Output of a DFT surrogate (not calculations):

formula & symmetry & case & theory & remark & result \\
\hline
ScGa$_{3}$O$_{6}$ & Cm, monoclinic & 300 K & ML-r²SCAN & - & lattice contribution to thermal conductivity in the isotopically pure limit 6 W/(m K) \\
In$_{0.0625}$Al$_{0.9375}$As$_{0.875}$Sb$_{0.125}$/Ga$_{0.4375}$In$_{0.5625}$As, strained to InAs (001) & - & - & ML-HSE06 + spin-orbit coupling & this method failed a lab check & CBM of In$_{0.5625}$Ga$_{0.4375}$As relative to In$_{0.0625}$Al$_{0.9375}$As$_{0.875}$Sb$_{0.125}$ -0.8 eV \\